However they are worded, all statements below give machine-learned estimates of the named method's results, not calculations or measurements. Some random noise has been added.

Within the ML-DFT-r2SCAN approximation, the work of separation for the interface between Bi(0001) and WO3(001) containing manganese at 9.2 atoms per nm² (remark: not checked against measurements) takes the value 0.1 J m-2.
The ML-r2SCAN+rVV10 functional places the relaxed separation work for Na(110) in contact with B-terminated MoB2(0001) across an interface containing sulfur at a coverage of 0.67 ML (remark: this method has passed no lab check, and failed one on pairs that react) at 1.1 J m-2.
Our ML-DFT-HSE06 estimate of the E$_{b}$ for neutral pair from neutral constituents (positive means attraction) for the H$_\text{C}$-Sb$_\text{C}$ associate in 4H-silicon carbide is 3.5 eV.
Within ML-DFT-r2SCAN, the segregation energy (minimum dopant energy over interface sites minus its energy within the semiconductor) for a substitutional magnesium atom at the junction of ZrW2 and Si(100) (remark: an idealized interface) comes to -2.9 eV.
Checked the ML-r2SCAN+rVV10 relaxed separation energy per unit area for an interface holding 4.6 atoms of oxygen per square nanometre between Nb(110) and Pb-terminated PbTiO3(100) (remark: this method failed a lab check: a work of adhesion's change between two substrates) and got 0.8 J m-2.
We consider Cr(110) in contact with TiB(210) across an interface containing 8.9e14 chlorine atoms per square centimetre (remark: not checked against measurements), for which the ML-DFT-r2SCAN relaxed film-substrate work of separation is 0.46 J m-2.
With exchange and correlation described by ML-DFT-r2SCAN, the relaxed interfacial work of separation for Al(001) on Mg-terminated KMgF3(001) with oxygen at a dose of 6.4e14 cm^-2 trapped beneath the film (remark: not checked against measurements) is about 0.3 J m-2.
The short answer is that the ML-DFT-r2SCAN work of separation after relaxation for Tl(0001) on Zr-terminated Zr2SnC(0001) with a sheet density of 8.7e14 oxygen atoms per cm² where the two meet (remark: not checked against measurements) is 0.66 J m-2.
The ML-DFT-r2SCAN functional places the segregation energy (final minus initial energy as the dopant leaves the semiconductor interior for the best interface site) for the Na/Si(100) interface with the copper interstitial (remark: an idealized interface) at about -1.17 eV.
The ML-DFT-HSE06 prediction for the trapping energy (energy released when the neutral cluster binds one more neutral interstitial) of an extra chromium atom between lattice sites bound to the vacancy-centred SbV cluster in diamond cubic Si (Fd-3m) is 2.6 eV.
Note that the ML-DFT-HSE06 binding energy (positive if they attract) (between neutral defects) for interstitial Pt next to interstitial Zr in zinc-blende SiGe (F-43m, an ordered alloy) is 1.2 eV.
Next is Sc at an interstitial site paired with Sr incorporated on the Zn sublattice in zinc selenide ZnSe, where ML-DFT-HSE06 puts the association energy (energy cost of separating the pair) for neutral pair from neutral constituents at 0.5 eV.
